Machine-learning estimates, not calculations

crystal	symmetry	system	functional	result
rutile SnO2	P42/mnm	Hf_Sn-La_Sn pair	ML-HSE06	binding energy associated with Hf_Sn(0) + La_Sn(0) → Hf_Sn–La_Sn(0) 0.39 eV
wurtzite GaN	-	nearest-neighbor pair of Se at a N site and Hf at a Ga site	surrogate HSE06	neutral binding energy -0.72 eV
β-Ga2O3	-	single Mo atom replacing Ga directly beside one Sb atom in place of a host Ga atom	ML-HSE06	association energy for Mo_Ga(+2) + Sb_Ga(+2) → Mo_Ga–Sb_Ga(+4) -1.29 eV
crystalline InGaZnO4, with Ga and Zn ordered in rows	-	nearest-neighbour configuration of Sr on the In sublattice and a single La atom replacing Zn	ML-estimated HSE06	binding energy at E_F = the valence band's top -0.06 eV
zinc-blende GaAs	-	nearest-neighbour pair of the As vacancy and the Ge_Ga substitutional defect	ML-predicted HSE06	pair binding energy for a Fermi level at the conduction band's bottom 0.97 eV
4H-SiC	P63mc	Te on C's site next to interstitial Mn	estimated HSE06	pair binding energy at total charge +3 -0.75 eV
wurtzite ZnO	P63mc	In at a Zn site next to Mg at a Zn site	ML-predicted HSE06	binding energy in the neutral charge state -0.01 eV
In0.5Ga0.5As, with In and Ga in alternate (001) planes (the real alloy is mostly random)	-	nearest-neighbor pair of a Mg atom occupying an In site and Mg replacing a Ga atom	ML-estimated HSE06	pair binding energy at total charge -1 -0.07 eV
α-Al2O3	-	In_Al substitution next to Mg on the Al site	ML-estimated HSE06	binding energy evaluated at the conduction band's bottom -0.68 eV
zinc-blende ZnS	F-43m	Cu_i defect and F occupying one S site side by side	ML-predicted HSE06	binding energy (positive if they attract) (F_S(-1) + Cu_i(0) → F_S–Cu_i(-1)) 1.25 eV
monoclinic HfO2	-	Be on the Hf sublattice in the first coordination shell of Mg substituting for Hf	estimated HSE06	binding energy at E_F = mid-gap -0.53 eV
cuprite Cu2O	-	Zn on Cu's site next to Zr on Cu's site	surrogate HSE06	neutral complex dissociation energy 0.67 eV
HfZrO4	Pc	single W atom replacing Hf directly beside the Be_i defect, an ordered alloy	ML-estimated HSE06	binding energy for W_Hf(+1) + Be_i(+2) → W_Hf–Be_i(+3) 0.04 eV
rutile GeO2	P42/mnm	Al substituting for Ge as a nearest neighbour of Na on the Ge sublattice	ML-predicted HSE06	association energy for Al_Ge(0) + Na_Ge(+1) → Al_Ge–Na_Ge(+1) 1.04 eV
zinc-blende GaP	F-43m	O_P-Sn_Ga complex	ML-estimated HSE06	binding energy with the Fermi level at the conduction band's bottom 1.34 eV
bixbyite Y2O3	-	Sc in place of one Y atom next to an extra, interstitial Li atom	ML-estimated HSE06	E_B (neutral) 0.47 eV